Compound, Functional, Remark, Predicted Tauc optical gap [eV]
a-Ta-Ti-La-O (cation ratio Ta:Ti:La = 59:29:12), ML-r2SCAN with HSE06's shift, a learned potential made the glass; this method failed a lab check, 4.38